Surrogate-model predictions for possibly hypothetical materials

The (201) surface of ZnRu3 in Pmmn was studied in ML-r2SCAN meta-GGA, where its E_vac − EF equals 4.82 eV.
Within ML-r2SCAN+rVV10 with HSE06 band edges, I4/mmm In(001) on Fm-3m K2Te(111) (remark: this method failed a lab check) is found to have an n-type Schottky barrier height of 0.92 eV.
Within ML-r2SCAN meta-GGA, Lu₃MnAlSe₇ in P6₃ is found to have a hole mass of 1.69 m_0.
Within ML-r2SCAN with hybrid band edges, amorphous HfO2 on 3C-SiC (remark: a learned potential made the glass; this method failed a lab check) is found to have a conduction band step from 3C-SiC to HfO₂ of 2.42 eV.
HfGeTe in R3 was studied in ML-HSE06 hybrid DFT, where its predicted energy gap equals 0.00 eV.
Within ML-r2SCAN+U, LiCaAsO₄ (11̄0) in P1 is found to have an ionization potential of 6.54 eV.
Dilute-limit Sr incorporation in body-centered cubic molybdenum was studied in ML-r2SCAN meta-GGA, where its solution energy relative to the elemental solute equals 4.84 eV.
Within ML-r2SCAN meta-GGA, Ti₉Cu₃Re₂Tc₄ in Pmm2 is found to have a plasma frequency ωp of 3.37 eV.
TiPt₃ in P6₃/mmc was studied in ML-r2SCAN meta-GGA, where its modulus of elasticity in shear equals 107 GPa.
Within ML-r2SCAN+rVV10, CaAg2SnS4 in I-42m is found to have a hole mass of 1.03 m_0.
Within ML-r2SCAN+rVV10, Sn₀.₇₆In₀.₀₉Al₀.₀₈Zn₀.₀₇O₁.₈₅ glass (remark: a learned potential made the glass) is found to have a per-atom formation energy of -1.83 eV per atom.
Mg₄Cr₃Se₂S₆ in R3m was studied in ML-HSE06 hybrid DFT, where its predicted energy gap equals 0.29 eV.
Within ML-r2SCAN+rVV10, Ge₈H₁₈Te₁₂U in P1̄ is found to have a hole mass of 3.5 m_0.
a CuZn(110)/Zr-terminated SrZrO₃(101) (orthorhombic perovskite type) stack was studied in ML-r2SCAN+rVV10 (remark: this method failed a lab check), where its work of separation equals 1.10 J/m^2.
Within ML-r2SCAN meta-GGA, BaNb2O4 in Cmm2 is found to have a static dielectric constant of 14.7.
Within ML-r2SCAN meta-GGA, calcium dioxide (201) in Pa3̄ is found to have an ionization potential of 4.30 eV.
Sr₂Rh₄Zn₃La in P4̄m2 was studied in ML-r2SCAN meta-GGA, where its B0 equals 83 GPa.
Within ML-r2SCAN+rVV10 with HSE06 band edges, trigonal PtSe₂(0001)/L-Mg₂NF(001) (remark: this method failed a lab check) is found to have an n-type Schottky barrier height of 2.84 eV.
Within ML-r2SCAN with HSE06 band edges, Ti2In5 on Si(110), with segregated Ga (remark: this method failed a lab check) is found to have an n-type Schottky barrier height of 0.53 eV.
Within ML-HSE06 hybrid DFT, In5BrO4F14 in P1 is found to have a predicted energy gap of 3.23 eV.
the InAs₀.₀₆₂₅P₀.₉₃₇₅–InP heterointerface, (110) orientation, at the in-plane lattice constant of InAs was studied in ML-HSE06 with spin–orbit coupling (remark: this method failed a lab check), where its conduction band step from InAs₀.₀₆₂₅P₀.₉₃₇₅ to InP equals 0.03 eV.
Within ML-r2SCAN+rVV10, the TiTaS₄ bilayer (remark: this method failed a lab check) is found to have a work of separation of 0.339 J/m^2.
monolayer PbI2 on ZrSiTe was studied in ML-r2SCAN+rVV10 with HSE06 band edges (remark: this method failed a lab check), where its n-type Schottky barrier height equals 0.71 eV.
the B₀.₉Ga₀.₁O₁.₅/ML WS₂ insulator-semiconductor interface was studied in ML-r2SCAN with hybrid band edges (remark: a learned potential made the glass; this method failed a lab check), where its conduction band step from WS₂ to B₀.₉Ga₀.₁O₁.₅ equals 2.72 eV.